Estimates for ideal, clean interfaces

| crystal | theory | remark | ideal work of separation [J/m²] |
|---|---|---|---|
| cubic NaBr(100)/rhombohedral Ba2NF(01-12) interface | surrogate r2SCAN+rVV10 | - | 0.3 |
| CuPd(110)/MoN(10−10) | surrogate r2SCAN+rVV10 | this method has passed no lab check, and failed one on pairs that react | 2.5 |
| L12 VIr3(111)/tetragonal MgH2(101) interface | surrogate r2SCAN+rVV10 | this method failed a lab check: work of separation | 2.6 |
| monoclinic TaAs2(10-1)/hexagonal MoSe2(0001) interface | surrogate r2SCAN+rVV10 | this method failed a lab check: work of separation | 0.3 |
| bcc Mo(111)/hexagonal Sc5Ge3(0001) interface | surrogate r2SCAN+rVV10 | - | 4 |
| orthorhombic SrZrO3(001)/perovskite YScO3(001) interface | surrogate r2SCAN+rVV10 | - | 3.3 |
| hexagonal Tc(0001)/hexagonal Ru7B3(0001) interface | surrogate r2SCAN+rVV10 | - | 5.4 |
| Fd-3m MgCu2(110) on Imm2 Cu2SnTe3(010) | surrogate r2SCAN+rVV10 | - | 1.6 |
| hexagonal WC(10-11)/zinc-blende ZnTe(111)A interface | surrogate r2SCAN+rVV10 | this method failed a lab check: work of separation | 1.7 |
| Pm-3m ScRh3(110) on Fd-3m LaNi2(100) | surrogate r2SCAN+rVV10 | - | 3.7 |
| L12 NbIr3(110)/rhombohedral MgAl2Se4(0001) interface | surrogate r2SCAN+rVV10 | this method failed a lab check: work of separation | 1.4 |
| tetragonal FePt(100)/cubic CoSi2(111) interface | surrogate r2SCAN+rVV10 | - | 3.7 |
| P6422 TaSi2(10-11) on Cmcm HfTe5(010) | surrogate r2SCAN+rVV10 | - | 1 |
| La(111)/corundum-structured Al2O3(01−12) | surrogate r2SCAN+rVV10 | this method failed a lab check: a work of adhesion's change between two substrates | 1.6 |
| P63/mcm Y5Si3(0001) on P63/mmc Co(0001) | surrogate r2SCAN+rVV10 | - | 3.2 |
| hexagonal YCu5(10-10)/1T'-MoTe2(001) interface | surrogate r2SCAN+rVV10 | - | 1.5 |